# Learned estimates of DFT results (not first-principles results)

Ca3Ni4Ga8 (Fm-3m, #225) | ML-DFT-r2SCAN | solar absorptance αs (opaque) 40.0 %
La3Ir2Zn9 (Immm, #71) | ML-DFT-r2SCAN | solar absorptance αs (opaque) 36.7 %
SmPt2Au (R-3m, #166) | ML-DFT-r2SCAN | solar absorptance αs (opaque) 39.7 %
Pt2Ge3 (Pnma, #62) | ML-DFT-r2SCAN | solar absorptance αs (opaque) 43.8 %
Mg3Ga4Pd8Pt3 (P4/mmm, #123) | ML-DFT-r2SCAN | solar absorptance αs (opaque) 35.2 %
Pd2AgAu4 (C2/m, #12) | ML-DFT-r2SCAN | solar absorptance αs (opaque) 33.2 %
SrCaAg2Sb2 (P-3m1, #164) | ML-r²SCAN+rVV10 | solar absorptance αs (opaque) 56.3 %
CaHf3Zr2N6 (C2/m) | ML-DFT-r2SCAN | solar absorptance αs (opaque) 31.0 %
HfSbSe (Immm, #71) | ML-r²SCAN+rVV10 | solar absorptance αs (opaque) 54.6 %
Sr2Rh2Sn3 (C2/m, #12) | ML-DFT-r2SCAN | solar absorptance αs (opaque) 48.6 %
La16Sc3In3 (C2/m, #12) | ML-DFT-r2SCAN | solar absorptance αs (opaque) 32.4 %
Ti30Ni2Ru25Rh3 (P-43m, #215) | ML-DFT-r2SCAN | solar absorptance αs (opaque) 43.3 %
SrPdScSe3 (P2_1/m, #11) | ML-r²SCAN+rVV10 | solar absorptance αs (opaque) 71.8 %
SiSn2Pd8Pt16Rh6 (Pbcm) | ML-DFT-r2SCAN | solar absorptance αs (opaque) 27.0 %
CaInBi2 (Cmcm, #63) | ML-r²SCAN+rVV10 | solar absorptance αs (opaque) 32.5 %
SrBiMn2O6 (P-62c, #190) | ML-r²SCAN+U | solar absorptance αs (opaque) 75.5 %
Ba3Cu2Ag4Ge3P3 (I4mm, #107) | ML-DFT-r2SCAN | solar absorptance αs (opaque) 55.9 %
Zn6MoIn (Pm-3, #200) | ML-DFT-r2SCAN | solar absorptance αs (opaque) 44.8 %
Bi4Ir5O19 (P4/mmm) | ML-DFT-r2SCAN | solar absorptance αs (opaque) 60.6 %
CaNb2Al4 (P4_2/mnm, #136) | ML-DFT-r2SCAN | solar absorptance αs (opaque) 43.9 %
Cu7Al (Fm-3m) | ML-DFT-r2SCAN | solar absorptance αs (opaque) 20.3 %
RuV8Mo3 (P3m1, #156) | ML-DFT-r2SCAN | solar absorptance αs (opaque) 36.0 %
W3Ru4Fe (Pmmm, #47) | ML-DFT-r2SCAN | solar absorptance αs (opaque) 35.2 %
Sc2NiAl2 (C2/m) | ML-DFT-r2SCAN | solar absorptance αs (opaque) 41.0 %